tetragonal Ga3ZnY4 [P4/mmm] was studied in ML-DFT (r2SCAN), where its spectral reflectance R(λ) at 450 nm equals 58.7 %.